Values estimated by a neural network (not calculations)

ZrVN3 (C2/c)
functional: ML-DFT-r2SCAN
electron density-of-states effective mass: 2.03 mₑ

tetragonal RuSe₂O₆ (P4₂/mnm, tetragonal)
functional: ML-DFT-r2SCAN
effective hole mass for density of states calculations: 7.6 mₑ

orthorhombic Ba₁₃TlGe₄N₁₅ (Pbam, orthorhombic)
functional: ML-DFT-HSE06
reflectivity below the band gap: 0.167

Be(0001) [P6₃/mmc] on a V₂AlC(0001) [P6₃/mmc] substrate
functional: ML-r²SCAN+rVV10
work function difference (Be minus V₂AlC): 0.55 eV

orthorhombic Zr₃Ni₆P₅ (Pmmn, orthorhombic)
functional: ML-DFT-r2SCAN
N(EF): 0.483 per eV per atom

orthorhombic Mg₃Zn₂O₅ (Cmc2₁, orthorhombic)
functional: ML-r²SCAN shifted to the HSE06 gap
absorption coefficient at 589 nm from direct transitions: 0.0 per μm

La3RhRu3Sn2 (P-62m)
functional: ML-DFT-r2SCAN
Debye temperature (ΘD): 235 K

PtGe(001) [Pnma] on a TmOI(001) [P4/nmm] substrate, fit 2
functional: ML-r²SCAN+rVV10
shortest distance across the interface: 3.36 Å

tetragonal LuRu₂As₂ (I4/mmm, tetragonal)
functional: ML-DFT-r2SCAN
single-crystal elastic constant C13: 101 GPa

amorphous Sn60Al25In15 oxide
functional: ML-r²SCAN with HSE06's shift
remark: a learned potential made the glass; this method failed a lab check
refractive index at 633 nm: 1.994

orthorhombic Mn₉PtCo₈Ge₁₈ (Pmmm, orthorhombic)
functional: ML-DFT-r2SCAN
energy by which FM order is favored over the best competing order: -9 meV per magnetic atom

rhombohedral Zn₂GaCr₃Se₈ (R-3m, rhombohedral)
functional: ML-r²SCAN and PBEsol+U
ionic permittivity: 3.71

hexagonal Cs₂RbAs (P6₃/mmc, hexagonal), evaluated at temperature T = 300 K
functional: ML-r²SCAN+rVV10
lattice heat diffusivity: 0.52 mm²/s

CsCrTiSe4 (Pm)
functional: ML-r²SCAN+rVV10 shifted to the HSE06 gap
birefringence Δn at long wavelengths: 0.88

tetragonal DyAgN₂ (P4/nmm, tetragonal)
functional: ML-DFT-r2SCAN
reflectivity at 450 nm: 30.3 %

monoclinic Fr₂CuH₃ (C2/c, monoclinic)
functional: ML-DFT-r2SCAN
energy separation between the two highest valence bands: 0.009 eV